{"compound": "zircon-type HfSiO₄(110) contacted by tetragonal BaNb₄O₆(001)", "method": "ML-r²SCAN+rVV10 with HSE06 band edges", "remark": "this method failed a lab check", "Φ_Bn [eV]": 1.6}
{"compound": "Sn in Ag at 700 K", "method": "ML-r2SCAN meta-GGA", "grain boundary segregation free energy [eV]": -0.1}
{"compound": "amorphous Ti0.6Sc0.4O1.8 on InP", "method": "ML-r²SCAN with hybrid band edges", "remark": "a learned potential made the glass; this method failed a lab check", "conduction band lineup (Ti₀.₆Sc₀.₄O₁.₈ measured from InP) [eV]": 1.6}
{"compound": "trigonal Tb₃Ho₃O₄F₁₀", "space_group": "P3m1", "method": "ML-r2SCAN meta-GGA", "remark": "without LO-TO splitting", "highest optical phonon frequency at Γ [cm⁻¹]": 614}
{"compound": "Gd3ScO6", "space_group": "R-3", "system": "interstitial Gd", "method": "ML-r²SCAN with HSE06 band edges", "remark": "further charges may be stable", "(0/−) level relative to the valence band maximum [eV]": 5.4}
{"compound": "Si₀.₅₆Al₀.₃₁Ta₀.₀₉Ti₀.₀₄Ox glass", "method": "an ML model of a learned potential", "density [g/cm³]": 2.8}
{"compound": "orthorhombic GeS₂", "space_group": "Ibam", "system": "neutral sulfur vacancy defect, S-rich limit", "method": "ML-r²SCAN+rVV10", "formation enthalpy [eV]": 1.5}
{"compound": "cubic TaC(100) deposited on cubic Ca(111)", "method": "ML-r²SCAN+rVV10", "remark": "this method failed a lab check", "ideal work of separation [J/m2]": 1.8}
{"compound": "orthorhombic NaCa₄Sb₃O₁₂", "space_group": "Pnn2", "method": "ML-r²SCAN+rVV10", "estimated VBM–CBM gap [eV]": 3.2}
{"compound": "amorphous Pb27As23S50", "method": "ML-r²SCAN with HSE06's shift", "remark": "a learned potential made the glass; this method failed a lab check", "estimated E_g (Tauc) [eV]": 1.5}
{"compound": "junction between In₀.₃₇₅Al₀.₂₅Ga₀.₃₇₅As and AlP₁₋ₓSbₓ (x = 0.9375), pseudomorphic on GaSb(001)", "method": "ML-HSE06 + SOC", "remark": "this method failed a lab check", "valence band lineup (In₀.₃₇₅Al₀.₂₅Ga₀.₃₇₅As measured from AlP₀.₀₆₂₅Sb₀.₉₃₇₅) [eV]": -0.1}
{"compound": "rhombohedral BaGd₂(As₂O₇)₂", "space_group": "R3", "method": "ML-r2SCAN meta-GGA", "remark": "without LO-TO splitting", "highest optical phonon frequency at Γ [cm⁻¹]": 938}
{"compound": "orthorhombic FrK₂Mg₃F₉", "space_group": "Cmcm", "method": "ML-r²SCAN+rVV10", "estimated VBM–CBM gap [eV]": 7.5}
{"compound": "Ta3Ti25Be7N8O28", "space_group": "P-3m1", "system": "Be and Ti on each other's sites, charge: 0", "method": "ML-r2SCAN meta-GGA", "defect formation energy E_form of a closely spaced antisite pair [eV]": 1.3}
{"compound": "rhombohedral In₆MoO₁₂", "space_group": "R-3", "system": "In and Mo on each other's sites, charge: 0", "method": "ML-r2SCAN meta-GGA", "defect formation energy E_form of a closely spaced antisite pair [eV]": 1.1}
{"compound": "K2HfMo3O12", "space_group": "R-3m", "system": "(01-12) surface", "method": "ML-r2SCAN meta-GGA", "ionization energy [eV]": 7.0}